Machine-learning estimates, not calculations

| Formula | System | Theory | Result |
|---|---|---|---|
| monoclinic hafnia | Cu(Hf)-V(O) | ML-predicted HSE06 | pairing energy for (Cu(Hf)–V(O))²⁺ formed from Cu(Hf)⁰ + V(O)²⁺ (energy released on pairing) 1.24 eV |
| 4H-silicon carbide | Li(C)-P(C) | ML-estimated HSE06 | pairing energy for (Li(C)–P(C))²⁻ formed from Li(C)³⁻ + P(C)⁺ (energy released on pairing) 1.13 eV |